Estimated by a model fitted to DFT

At the ML-predicted r2SCAN level, Fe(i) carrying total charge +4 in ZrO2 in P21/c (monoclinic) shows a migration barrier of 2.79 eV. According to ML-predicted r2SCAN, interstitial Ge diffusion in Cu2O in Pn-3m (cuprite, charge +4) has a migration barrier of 1.02 eV. According to ML-r2SCAN, the interstitial Ga atom in charge state +1 in ZnO (wurtzite) has a hopping barrier for long-range diffusion of 0.85 eV. According to ML-r2SCAN, migration of interstitial Ta in SiC in F-43m (3C, charge +5) has a migration barrier of 3.07 eV. At the estimated r2SCAN level, La on N moving with a neighbouring V_N in TaN (WC-type) shows a migration barrier of 4.82 eV. According to ML-DFT (r2SCAN), interstitial vanadium diffusion in rhombohedral YOF (2+ charge state) has a migration barrier of 2.24 eV. At the estimated HSE06 level, C migration by the interstitial mechanism in HfO2 in Pca21 (polar orthorhombic, charge 0) shows a rate-limiting migration barrier of 1.37 eV. According to ML-HSE06, interstitial Ti atoms in the +1 charge state in Y2O3 in Ia-3 (bixbyite) has an activation energy for migration of 1.91 eV. According to surrogate r2SCAN, the -2 state of W substituting Al and migrating via a Al vacancy in Al2O3 (corundum) has a migration energy of 2.91 eV. According to surrogate r2SCAN, Ca_Si + V_Si complex in C54 TiSi2 has a migration barrier of 1.83 eV. According to surrogate r2SCAN, diffusing Fe interstitials in the 0 charge state in bulk 2H-WSe2 has a migration barrier of 1.07 eV. At the surrogate r2SCAN level, As_O with a neighbouring V_O, q = +1 in hexagonal La2O3 shows a migration enthalpy of 1.93 eV. According to ML-estimated r2SCAN, the F_O–V_O complex, q = +3 in α-quartz SiO2 has an energy barrier for diffusion (excluding formation) of 3.16 eV. At the ML-predicted HSE06 level, Te migration by the vacancy mechanism in HfSiO4 in I41/amd (zircon-type, on O's site, paired with a vacancy of O, charge +2) shows a diffusion barrier of 3.43 eV. According to estimated r2SCAN, the Sb_Ga-V_Ga pair [-1] in β-Ga2O3 has a hopping barrier for long-range diffusion of 2.94 eV. At the estimated r2SCAN level, interstitial Al in the +1 charge state in InP in F-43m (zinc-blende) shows a diffusion barrier of 1.28 eV.